Surrogate-model predictions

| formula | functional | W<sub>sep</sub> [J m-2] |
|---|---|---|
| BaCu<sub>2</sub>O<sub>2</sub>(001)/Ag<sub>2</sub>O<sub>3</sub>(010) interface | ML-estimated r²SCAN+rVV10 | 2.5 |